| compound | symmetry | system | theory | remark | result |
|---|---|---|---|---|---|
| Mo4C | Pmn21 | - | ML-r2SCAN | - | plasma energy in r2SCAN 3.8 eV |
| Ca2ZnP2 | Cmc21 | - | ML-r2SCAN | - | mean lattice thermal conductivity with one isotope of each element at 300 K by the Boltzmann equation in r2SCAN 3.0 W/(m K) |
| CdMgSe (Cd fraction 0.875)–InAlAs (In fraction 0.625) heterointerface, coherently strained to (110)-oriented InP | - | - | ML-HSE06 + spin-orbit coupling | this method failed a lab check | electron barrier from the first layer into the second 0.3 eV |
| SrCaTaInFeN5 | C2/c | - | ML-r2SCAN | - | electron effective mass 3 electron masses |
| Bi4Ge3O12(110) grown on ZrSiS(001), coincidence cell 2 | - | - | ML-r2SCAN+rVV10 | this method failed a lab check | work of separation 0.6 J/m² |
| melt-quenched amorphous Si–Y–La–Mg–O (18.4 at.% Si, 13.2 at.% Y, 2.9 at.% La, 2.2 at.% Mg and 63.2 at.% O) | - | - | ML-HSE06 | a learned potential made the glass | estimated gap with tail states 5.7 eV |
| tetragonal AlInMg2Er2La2 | P-4m2 | - | ML-r2SCAN | - | shear modulus 30 GPa |
| TiAlN2(001) [rock salt (100)] grown on NdScO3(100) | - | - | ML-r2SCAN+rVV10 | this method failed a lab check | work of separation 1.9 J/m² |
| rhombohedral Zr3Ba4GeO12 | R3m | - | ML-HSE06 | without LO-TO splitting | highest zone-center phonon 812 cm⁻¹ |
| orthorhombic Ga2Be3LaRa2H19 | Fmm2 | - | ML-r2SCAN | - | mean lattice thermal conductivity with one isotope of each element at 300 K by the Boltzmann equation in r2SCAN 1.7 W/(m K) |
| monoclinic TiSr2K4P4 | Cc | - | ML-r2SCAN+rVV10 | - | bulk modulus 30 GPa |
| a-La0.7Hf0.3O1.65/WSe2 monolayer | - | - | ML-r2SCAN with hybrid band edges | a learned potential made the glass; this method failed a lab check | electron barrier 2.9 eV |
| tetragonal Pt4Bi3AgSr3 | I4/mmm | - | ML-r2SCAN+rVV10 | - | estimated band gap 0.0 eV |
| monoclinic Zr4HfC4 | C2/c | (1 0 0) face | ML-RPBE | - | adsorption energy of H by RPBE -1.1 eV |
| amorphous Nb80B14Co6 | - | - | ML-r2SCAN | a learned potential made the glass; the modulus is about 15% above a fully relaxed glass's | Young's modulus 130 GPa |
| AlAs(001)–Ni3Si interface | - | - | ML-r2SCAN with HSE06 band edges | this method failed a lab check | electron barrier 0.9 eV |
| Cs2PBrCl5 | I41/amd | (001) surface | ML-r2SCAN | - | surface energy 0.1 J/m² |
| melt-quenched amorphous Si–La–O–N (24.8 at.% Si, 12.8 at.% La, 50 at.% O and 12.5 at.% N) | - | - | ML-r2SCAN | a learned potential made the glass | formation energy -2.8 eV/atom |
| Ru8Si | C2/m | - | ML-r2SCAN | - | shear modulus 171 GPa |
| Rb3Sr2CeO6 | C2/m | - | ML-HSE06 | - | estimated band gap 0.0 eV |
| HfS3(001)/MgGeP2(001) junction | - | - | ML-r2SCAN+rVV10 with HSE06 band edges | - | valence offset (film less substrate) -0.7 eV |
| triclinic C14H26N4 | P-1 | - | ML-r2SCAN+rVV10 | - | hole mass 6 m_e |
| ScMg2Pt | Cmcm | - | ML-r2SCAN | - | bulk modulus 78 GPa |
| hexagonal KCs5Sb2 | P-6m2 | - | ML-r2SCAN+rVV10 | - | electron effective mass 0.21 electron masses |
| cubic Au3AgOs4Nb4 | P-43m | (1 0 0) face | ML-r2SCAN | - | surface energy 2.0 J/m² |
| trigonal Au2In4V3Al3 | P-31m | neutral Al vacancy defect (Va_Al), Al-rich | ML-r2SCAN | - | formation energy 1.3 eV |
| cubic FeKFr2F6 | Fm-3m | - | ML-r2SCAN+U | - | estimated band gap 4.0 eV |
| GaSb–In0.875Ga0.125P0.4375Sb0.5625 heterointerface, coherently strained to (001)-oriented GaSb | - | - | ML-HSE06 + spin-orbit coupling | this method failed a lab check | hole barrier from the first layer into the second 0.2 eV |
| monoclinic Sc8Sb2PtRh | C2/m | - | ML-r2SCAN | - | formation energy -0.8 eV per atom |
| Zr5B3 | I4/mcm | B migration by the interstitial mechanism, path: the easiest | ML-r2SCAN on a learned potential's paths | - | migration barrier 1.0 eV |
| orthorhombic Re5Ho12C15 | Pmna | - | ML-r2SCAN | - | plasma frequency 1.4 eV |
| AlAsP (P fraction 0.1875)–Si heterointerface, coherently strained to (001)-oriented GaAs | - | - | ML-HSE06 + spin-orbit coupling | this method failed a lab check | hole barrier from the first layer into the second -0.5 eV |